Calculated results with some random noise added

At the approximate HSE06 level, B on Al's site in wurtzite AlN (P63mc) shows a (+1/0) charge transition level above the VBM of 0.58 eV.
According to approximate HSE06, a pair made of the carbon self-interstitial and boron replacing silicon (C_{i}–B_{Si}) in 4H-silicon carbide (P6_3mc, #186) has a (0/−1) charge transition level above the VBM of 3.06 eV.
At the approximate HSE06 level, a pair made of selenium replacing sulfur and carbon replacing sulfur (Se_{S}–C_{S}) in molybdenite (molybdenum(IV) sulfide) (P6_3/mmc, #194) (remark: C_S–Se_S(-1) has its parts in two layers) shows a binding energy E_b for C_{S}^{-1} + Se_{S}^{0} → (C_{S}-Se_{S})^{-1} (positive = bound) of -0.23 eV.
According to approximate HSE06, a pair made of a tin substitutional and a sulfur substitutional (Sn_{C}–S_{C}) in carbon (C) (Fd-3m, #227) (remark: S_C–Sn_C(0) has rearranged away from the named sites; the host may rearrange around S_C–Sn_C(0); S_C–Sn_C(0) may not be converged; S_C–Sn_C(-1) has rearranged away from the named sites; the host may rearrange around S_C–Sn_C(-1); S_C–Sn_C(-1) may not be converged) has a (0/−1) charge transition level above the VBM of 3.45 eV.
At the approximate HSE06 level, a pair made of boron replacing gallium and arsenic replacing nitrogen (B_{Ga}–As_{N}) in gallium(III) nitride (GaN) shows a binding energy E_b for As_{N}^{0} + B_{Ga}^{0} → (As_{N}-B_{Ga})^{0} (positive = bound) of 1.03 eV.
At the approximate HSE06 level, a pair made of zinc replacing aluminum and carbon replacing oxygen (Zn_{Al}–C_{O}) in sapphire (aluminium oxide) shows a binding energy E_b for Fermi energy at mid-gap (positive = bound) of -0.03 eV.
At the approximate HSE06 level, a pair made of magnesium replacing hafnium and aluminum replacing hafnium (Mg_{Hf}–Al_{Hf}) in HZO (HfZrO4) (Pc, #7) (an ordered alloy) shows a binding energy E_b for Al_{Hf}^{-1} + Mg_{Hf}^{-2} → (Al_{Hf}-Mg_{Hf})^{-3} (positive = bound) of 0.07 eV.
At the approximate HSE06 level, an oxygen divacancy (Vac_{O}–Vac_{O}) in C-type scandium(III) oxide shows a (0/−1) charge transition level below the CBM of 0.33 eV.
At the approximate HSE06 level, a pair made of a vacant oxygen site and nitrogen replacing oxygen (Vac_{O}–N_{O}) in ferroelectric orthorhombic hafnium dioxide (remark: N_O–v_O(+6) may not be converged; N_O–v_O(+5) may not be converged; a level of N_O–v_O may be missing) shows a (+6/+5) charge transition level below the CBM of 4.97 eV.
According to approximate HSE06, a pair made of a vacant oxygen site and hafnium replacing germanium (Vac_{O}–Hf_{Ge}) in α-quartz germanium oxide has a (+2/0) charge transition level below the CBM of 2.06 eV.
At the approximate HSE06 level, C on N's site next to C on N's site in β-Si3N4 (P63/m) shows a binding energy E_b for C_{N}^{-1} + C_{N}^{-1} → (C_{N}-C_{N})^{-2} (positive = bound) of -0.57 eV.
According to approximate r2SCAN, Vac_{O}-mediated F_{O} diffusion in magnesia (MgO) (charge state +1) (remark: At the highest saddle the closed shell isn't the lowest electronic state) has a 3D migration barrier of 4.7 eV.